Estimated by a model fitted to DFT

ML-r2SCAN+rVV10 run on film of copper (110) on Ir3Si (001) finished: work of separation = 4.2 J/m²
ML-r2SCAN+rVV10 run on Pt3Sn (111)–hafnium oxide (001) (tetragonal zirconia structure) interface (remark: this method failed a lab check: a work of adhesion's change between two substrates) finished: work of separation = 0.9 J/m²
ML-r2SCAN+rVV10 run on film of SrSn2As2 (0001) on RbSmSe2 (0001) (remark: this method failed a lab check: work of separation) finished: work of separation = 0.3 J/m²
ML-r2SCAN+rVV10 run on film of indium bismuthide (102) on yttrium scandate (110) (remark: this method failed a lab check: work of separation) finished: work of separation = 0.7 J/m²
ML-r2SCAN+rVV10 run on F-43m CdTe(110) on I4/mmm Sr4As2O(001) finished: work of separation = 0.5 J/m²
ML-r2SCAN+rVV10 run on film of Cu3Au (111) on HgCdTe2 (100) [zincblende (110)] (remark: this method failed a lab check: work of separation) finished: work of separation = 1.2 J/m²
ML-r2SCAN+rVV10 run on I4/mmm TaNi2(110) on Fm-3m Co2MnGa(110) finished: work of separation = 4.6 J/m²
ML-r2SCAN+rVV10 run on film of beryllium (0001) on TmMg (110) finished: work of separation = 2.7 J/m²